Predictions of a model fitted to DFT for real and hypothetical materials (not calculations).

Formula, Space group, Case, Functional, Remark, Result
hexagonal MoN(101̄0)/β-Zr₂N₂S(0001) junction, -, -, ML-r2SCAN+rVV10, this method failed a lab check, work of separation 2.36 J m⁻²
Ba₂Cd₆ZrTi₇O₂₄, R3, -, ML-r2SCANh, without LO-TO splitting, ω_max(Γ) 793 1/cm
yttrium gallium nitride YGaN₂, Pna2₁, -, "ML-HSE06 with spin-orbit coupling where it matters, over all directions", -, conduction-band effective mass 0.36 m₀
P21/c La2SiO5(10-1) on P42/mnm SnO2(100), -, -, ML-r2SCAN+rVV10, this method failed a lab check, work of separation 1.07 J m⁻²
La12Co3CuGe8, Pnma, (001) surface, ML-r²SCAN, -, surface formation energy 0.83 J m⁻²
Nd₃Sb₅O₁₂, I4̄3m, -, ML-r²SCAN, 4f levels left out, estimated band gap 3.57 eV
Cs₂TeSe₄, R3m, -, ML-r2SCAN+rVV10, -, bulk elastic modulus 17.4 GPa
Cu₂GeSe₃, Imm2, "neutral Ge vacancy defect, Ge-rich chemical potentials", ML-r²SCAN, -, energy of formation 1.28 eV
sodium barium uranium sulfide Na₂Ba₂US₆, C2/m, -, ML-r2SCAN+rVV10, -, hole effective mass mp* 2.28 m₀
PbO-P₂O₅ glass (molar ratio 75:25), -, -, ML-r2SCAN+rVV10, a learned potential made the glass, Young's modulus (Y) 34.4 GPa
In₃(PO₄)₂, I4̄3d, "Cl at the O position, growth conditions most conducive to defect formation", ML-r2SCAN with HSE06 band edges, further charges may be stable, formation energy ΔEf with the Fermi level at the center of the bandgap 1.53 eV
"interface of K₀.₅Na₀.₅Ta₀.₂₅Nb₀.₇₅O₃ with Sr₀.₅Ca₀.₅ZrO₃, strained to KTaO₃ (001)", -, -, an ML model of a dielectric-dependent hybrid with spin–orbit coupling, this method failed a lab check, CBM of Sr₀.₅Ca₀.₅ZrO₃ relative to K₀.₅Na₀.₅Ta₀.₂₅Nb₀.₇₅O₃ 2.46 eV
iridium scandium manganese selenide Ir₃ScMnSe₂, R3̄m, -, ML-r²SCAN, without LO-TO splitting, ω_max(Γ) 279 1/cm
GaSnO₂F, P4mm, -, ML-r²SCAN, -, shear modulus 35.4 GPa
iron titanium boride FeTi₂B, Pmmn, -, ML-r²SCAN, -, formation energy from the elements -0.42 eV per atom
Na₃CaHgBiO₆ (101̄2), P3̄m1, from the bulk band edges, ML-r²SCAN, -, valence band maximum below the vacuum level 5.11 eV